Approximate values: calculated results with some random noise added.

The value we adopt for the approximate r2SCAN+rVV10 with HSE06 band edges CBO (WSi2N4 relative to BiI3) of WSi2N4 on BiI3 is 1.53 eV.
At the approximate r2SCAN (VASP, relaxed) level, the electron SBH shift for Se_i in the a-Ti0.50Si0.50 layer of a contact to Si (site 1, coordination 2 Ti + 4 Si, sample 11) is about -0.05 eV.
Within approximate r²SCAN, the migration barrier in all three dimensions for diffusion of the Ag_Co-V_Co complex in fluorite-type CoSi2 comes to about 2.32 eV.
The table lists the approximate r²SCAN ΔE_seg (deepest site) for K solute in hcp Co at 800 K as -1.41 eV.
With the approximate r²SCAN functional, the unrelaxed work of separation for a crystalline Mo gate electrode on a-HfO2, interfacial oxygen 7 nm⁻² (remark: a learned potential made the glass) works out to about 2.43 J/m².
We consider the 2D heterostructure phosphorene/BiI3, for which the approximate r2SCAN+rVV10 with HSE06 band edges CBO (phosphorene relative to BiI3) is about 1.00 eV.
For Sn_Si in the film at the a-Zr0.50Si0.50/Si interface (sample 2, site 3, neighbors: 6 Zr, 3 Si), we find the approximate r2SCAN (VASP, relaxed, spin orbit: False) E_seg (bulk → site) to be -0.03 eV.
When substitutional In on Ge or Si sites at the Si0.75Ge0.25/Si(001) interface (1.69×10¹⁴ cm⁻²) (remark: the alloy is an ordered stand-in) is treated with approximate r²SCAN, the energy change on moving the impurity from bulk silicon to the interface is about -0.2 eV.
Question: For substitutional Fe on the Ga or In site at the In0.5Ga0.5As/InP(001) heterointerface (1.43×10¹⁴ cm⁻²), what is the relative energy ΔE at the substitutional In site in the third atomic layer of InP (main interface site taken as zero) in approximate HSE06? Answer: about 0.0 eV.
Checked the approximate r²SCAN diffusional activation energy for diffusion of the Sn_Au-V_Au complex in Au and got about 0.9 eV.
For a nearest-neighbor Si_As–Mg_Ga pair in GaAs, we find the approximate HSE06 Eb (neutral pair from neutral constituents, isolated defects minus complex) to be about 1.1 eV.
The approximate HSE06 metastable (2−/3−) triple acceptor level below the conduction band for a nearest-neighbor Sr_Hf–Lu_Hf pair in monoclinic HfO2 (P21/c) is about 4.17 eV.
The table lists the approximate r²SCAN migration barrier in all three dimensions for Cu migration by the vacancy mechanism in Au (Fm-3m, fcc, on Au's site, paired with a vacancy of Au) as 0.74 eV.
Method: approximate HSE06 with spin–orbit coupling; property: CBO (InAs0.125P0.875 relative to In0.875Al0.125P); structure: the InxAl1−xP (x = 0.875)/InAs1−xPx (x = 0.875) interface on InP(001); value: about -0.09 eV.
This section concerns a nearest-neighbor Mg_Ga–Cd_Ga pair in GaN, whose Eb (neutral pair from neutral constituents, isolated defects minus complex) in approximate HSE06 is about 0.2 eV.
Approximate HSE06 puts the Eb (Fermi level at the host's own trapped hole's level, isolated defects minus complex) for a nearest-neighbor Mg_Zr–C_O pair in baddeleyite (ZrO2) (remark: the host may rearrange around C_O–Mg_Zr(+6); C_O–Mg_Zr(+6) may not be converged; C_O(+6) may not be converged; the host may rearrange around Mg_Zr(+2)) at about 0.77 eV.
Applied to a nearest-neighbor V_Zr–V_O pair in monoclinic ZrO2 (P21/c) (remark: the host may rearrange around v_O–v_Zr(0); the host may rearrange around v_Zr(0); v_Zr can rearrange into a lower defect), approximate HSE06 gives the Eb (neutral pair from neutral constituents, isolated defects minus complex) as 6.26 eV.
When TiNBr on MoS2 is treated with approximate r2SCAN+rVV10 with HSE06 band edges, the CBO (TiNBr relative to MoS2) is -0.9 eV.
